Crystal	Space group	Theory	Valence-band hole effective mass [m_0]
Ge$_{12}$H$_{13}$C$_{6}$NO$_{4}$	P-1, #2	ML-r2SCAN meta-GGA	5
Na3SnB5O10	P-1	ML-r2SCAN meta-GGA	6
C10H8IN3NiO	C2/m	ML-r2SCAN+rVV10	5
SrZrGeO5	C2/c	ML-r2SCAN meta-GGA	2.5
Nb$_{3}$BrCl$_{7}$	Cm, #8	ML-r2SCAN+rVV10	6
HgMg$_{5}$S$_{6}$	C2/m, #12	ML-r2SCAN meta-GGA	0.9
CrZnAl$_{3}$S$_{7}$	F222, #22	ML-r2SCAN+rVV10	2.4
PdBa$_{2}$H$_{4}$	Pnma, #62	ML-r2SCAN meta-GGA	1.4